Learned estimates of DFT results for known or invented materials (not calculations):

Calculations on the Zn0.75Cd0.1875Mg0.0625S0.125Se0.875–ZnS heterointerface grown on GaP(110) with ML-HSE06 with spin–orbit coupling yield a predicted first layer's gap of 2.0 eV.
Calculations on Y3IrCo2Sn3 (P-62m) with ML-r²SCAN yield a permittivity at 633 nm (ε2) of 20.
Calculations on Mn4Pd2BiSi (P-4m2) with ML-r²SCAN yield a width of hyperbolic range of 0.00 eV.
With ML-r²SCAN, we obtain for Mg3GaN3 (P-4m2) an electron mass (along c) of 0.23 m_e.
Calculations on Cu2ZnSiS4(010) grown on AlN(11-20) with ML-r2SCAN+rVV10 with HSE06 band edges yield a conduction offset (film less substrate) of -1.6 eV.
With ML-r2SCAN with spin–orbit coupling, we obtain for Ge2Sb2Te4S (P-3m1) a valence spin splitting of 0.0 meV.
Calculations on Ca3In12Ga (P4/mmm) with ML-r²SCAN yield a permittivity at 633 nm (ε1) of -33.
With ML-r²SCAN, we obtain for Zr2ZnSb3 (P-4m2) (remark: probably metallic, and in good metals electrons carry most of the heat) a minimum lattice thermal conductivity of 0.70 W/(m K).
Calculations on Ba3Hf3Sc4Cu4O17 (C2/m) with ML-r2SCAN0 yield a volume of 13 Å³/atom.
With ML-HSE, we obtain for HfTl3PO6 (P3m1) a birefringence of 0.05.
Calculations on LaGd7Ga8O24 (Cm) with ML-r²SCAN yield an electron mass (along c) of 1.4 m_e.
With ML-r²SCAN, we obtain for HfV2Pd (Ama2) a states at the Fermi level of 0.7 per eV per atom.